Estimates, from a fitted model

Table. ML-estimated thermal conductivity [W m⁻¹ K⁻¹].
Na2Ba2Si4O11 = 1.65
CsTlSe2O8 = 1.51
B9Sr5S18 = 2.29
Na2GeS3 [Cmc2_1] = 1.56
TbSbRu [F-43m] = 11.1
Zr0.86Ti0.14CoSb = 11.3
Tb0.26La1.74Si2O7 = 2.07
Sr3Zn2In2WO11 = 1.95
InZn3P3 = 3.24
Mn2AlGe2HO8 = 2.84
Cu3Zn5 [Cm] = 83
AlCo8S8 = 3.46
Sr1.99La0.01Nb2O7 [Cmc2_1] = 1.26
CdRhYb = 25.1
ZrHgSe3 = 0.88
Co2MgTe4 = 1.53